Surrogate-model predictions for real and hypothetical materials

When the (010) facet of Cs3Rb5Tl2Te15 (Cmc21) is calculated with ML-r²SCAN, the E_vac − E_VBM is 3.6 eV. We ran ML-r²SCAN on Na6HgS4 (P63mc) and found that its r2SCAN electronic dielectric constant is 3.9. We ran ML-r2SCAN+rVV10 with HSE06 band edges on hexagonal Si3N4(10-10)/InAs(100) and found that its band offset VBM(Si3N4) − VBM(InAs) is -1.7 eV. We ran ML-HSE on Cs3RbNp2Se6 (C2/m) and found that its predicted band gap is 2.0 eV. We ran ML-r²SCAN on the (112) facet of Cs5Au6 (P4/mmm) and found that its E_vac − EF is 2.1 eV. When B3Sb2RhO10 (P21/c) is calculated with ML-r2SCAN+rVV10, the bulk modulus K is 123 GPa. When Ca2PdNbO6 (P21/m) is calculated with ML-r2SCAN and HSE06, the static dielectric constant ε0 is 34. When the (001) facet of Mg4Gd6Ti6Ag2C9 (C2/m) is calculated with an ML model of the study of adsorption in HSE06+D4 (starting from r2SCAN's structures), the ΔE_O* (HSE06+D4) is -1.9 eV. We ran ML-r²SCAN on Y3O3(OH)Se (C2) and found that its high-frequency dielectric constant is 4.8. We ran ML-HSE on Y3PTe6 (Cmc21) and found that its predicted band gap is 1.1 eV. We ran ML-HSE on LiAgTeSe4 (R3) and found that its predicted band gap is 1.4 eV. When Y2ScTi (P4/mmm) is calculated with ML-r²SCAN, the formation enthalpy is 0.1 eV/atom. We ran ML-r²SCAN on TiCu6Zn6 (Immm) and found that its plasma frequency ωp is 4.1 eV. When a-Zr16Ta12.1La3.8O68.1 is calculated with ML-r2SCAN+rVV10 (remark: a learned potential made the glass), the Young's modulus (Y) is 113 GPa. We ran ML-r²SCAN on In2CuTe5As3 (P213) and found that its formation enthalpy is -0.1 eV/atom. When NiAl(110) on Pd2Si(11−21) (Fe2P structure) is calculated with ML-r2SCAN+rVV10 (remark: this method failed a lab check), the W_sep is 3.0 J m-2. We ran ML-HSE06 + SOC on the Ga0.4375In0.5625As/Al0.4375In0.5625As interface (substrate: GaAs(110)) (remark: this method failed a lab check) and found that its band offset CBM(In0.5625Al0.4375As) − CBM(In0.5625Ga0.4375As) is 0.3 eV. We ran ML-r²SCAN on the (0001) facet of Y7Si3 (P63mc) and found that its E_surf is 1.1 J m-2. We ran ML-r2SCAN+rVV10 with HSE06 band edges on BiAlO3(11-20)/OsP2(010) and found that its band offset VBM(BiAlO3) − VBM(OsP2) is -1.8 eV. When V(110)/PbO(001) (litharge structure) is calculated with ML-r2SCAN+rVV10 with HSE06 band edges, the electron Schottky barrier is 0.5 eV. When monolayer MoSSe (S side down) on Pb(111) is calculated with ML-r2SCAN+rVV10 with HSE06 band edges (remark: this method failed a lab check), the electron Schottky barrier is 0.2 eV. We ran ML-r²SCAN on Ti4V3FeGe9C (P63/mmc) and found that its bulk modulus K is 143 GPa. When In on Ge's site in Mg2GeO4 (Fd-3m) is calculated with ML-DD-RSH-CAM (remark: further charges may be stable), the ε(0/-) − Ev is 2.7 eV. We ran ML-r²SCAN on a-Hf19.7La8.8Pb5.1Ti2.9O63.5 (remark: a learned potential made the glass) and found that its DC dielectric constant is 22.